Machine-learning estimates, not calculations

We ran ML-predicted HSE06 on the C_Al-Hf_Al pair in θ-Al2O3 and found that its binding energy (positive if they attract) (Fermi level at the valence band's top) is -0.17 eV.
When the nearest-neighbour configuration of one F atom in an interstitial position and a single Ti atom replacing B in h-BN is calculated with ML-estimated HSE06, the binding energy, neutral complex from neutral partners is 4.37 eV.
We ran ML-HSE06 on a complex of interstitial Cu and interstitial Fe in silicon and found that its binding energy of the pair in charge state +2 is -0.13 eV.
When the Ta_Zr-Ti_Zr pair in monoclinic ZrO2 is calculated with estimated HSE06, the energy released by the reaction Ta_Zr(+1) + Ti_Zr(-1) → Ta_Zr–Ti_Zr(0) is 0.28 eV.
When the first-neighbour pair formed by the Ga vacancy and As at a site normally held by Ga in alpha-GaN is calculated with ML-estimated HSE06, the binding energy (positive if they attract) (As_Ga(+2) + v_Ga(0) → As_Ga–v_Ga(+2)) is 0.75 eV.
When substitutional Si on the Ga site immediately neighbouring the Cl interstitial in zinc-blende GaP (F-43m) is calculated with ML-predicted HSE06, the binding energy (positive if they attract) (Si_Ga(+1) + Cl_i(0) → Si_Ga–Cl_i(+1)) is 0.24 eV.
When a nearest-neighbor pair of a Mn_i interstitial and lanthanum at a gallium site in β-Ga2O3 (C2/m) is calculated with ML-estimated HSE06, the binding energy for La_Ga(0) + Mn_i(0) → La_Ga–Mn_i(0) is 0.11 eV.
We ran surrogate HSE06 on a nearest-neighbor pair of an extra, interstitial H atom and substitutional Ge on the Hf sublattice in Hf0.5Zr0.5O2 in hafnia's polar orthorhombic form, with Hf and Zr in alternate (001) planes and found that its complex binding energy, Ge_Hf(0) + H_i(-1) → Ge_Hf–H_i(-1) is 1.03 eV.
When the Al-on-Si substitution adjacent to Ti at a site normally held by Si in sinoite (Si2N2O) is calculated with estimated HSE06, the association energy for Al_Si(-1) + Ti_Si(-1) → Al_Si–Ti_Si(-2) is -0.71 eV.
When the N_O-Re_Hf complex in monoclinic HfO2 is calculated with surrogate HSE06, the charge-conserving binding energy for N_O(-1) + Re_Hf(+2) → N_O–Re_Hf(+1) is 1.31 eV.
We ran estimated HSE06 on Ge on Si's site next to interstitial H in SiGe, ordered as zinc blende (the real alloy is random) and found that its binding energy (positive if they attract) (between neutral defects) is 0.24 eV.
When a complex of an interstitial K atom and the As-on-Al substitution at nearest-neighbour separation in wurtzite AlN is calculated with ML-estimated HSE06, the fixed-charge binding energy for As_Al(-2) + K_i(+1) → As_Al–K_i(-1) is 2 eV.